# Approximate values from a learned model for real and hypothetical materials

| Compound | Method | Valence band offset ΔE_v (positive if lower in the substrate) [eV] |
|---|---|---|
| KI(100) (Fm-3m)/HfO2(001) (P4_2/nmc) | ML-r2SCAN+rVV10 with HSE06 band edges | 2.26 |
| C2/m AlNbO4(001) on F-43m InSb(110) | ML-r2SCAN+rVV10 with HSE06 band edges | -3.98 |
| Li2Te(111) (Fm-3m)/BAsO4(100) (I-4) | ML-r2SCAN+rVV10 with HSE06 band edges | 6.09 |
| Sr2PdO3(101) (Immm)/Si(111) (Fd-3m), coincidence cell 3 | ML-r2SCAN+rVV10 with HSE06 band edges | -0.74 |
| P63/mmc GaSe(0001) on I-42d CdSnP2(110) | ML-r2SCAN+rVV10 with HSE06 band edges | -0.03 |
| SrSb2O6(10-12) (P-31m)/BeSe(110) (F-43m) | ML-r2SCAN+rVV10 with HSE06 band edges | -3.33 |
| SnTe(100) (Fm-3m)/La2Zr2O7(110) (Fd-3m) | ML-r2SCAN+rVV10 with HSE06 band edges | 3.54 |
| HgCdTe2(100) (P-4m2) [zincblende (110)]/Cs2SnCl6(110) (Fm-3m), coincidence cell 2 | ML-r2SCAN+rVV10 with HSE06 band edges | 3.24 |
| RhF3(10-14) (R-3c)/La2Hf2O7(110) (Fd-3m) | ML-r2SCAN+rVV10 with HSE06 band edges | 0.10 |
| ZnF2(101) (P4_2/mnm)/ScAlO3(110) (Pnma) | ML-r2SCAN+rVV10 with HSE06 band edges | -1.39 |
| BaHCl(101) (P4/nmm)/SiO2(101) (P4_12_12) | ML-r2SCAN+rVV10 with HSE06 band edges | 2.53 |
| SrZrO3(110) (Pm-3m)/Ca3BiN(110) (Pm-3m) | ML-r2SCAN+rVV10 with HSE06 band edges | -4.56 |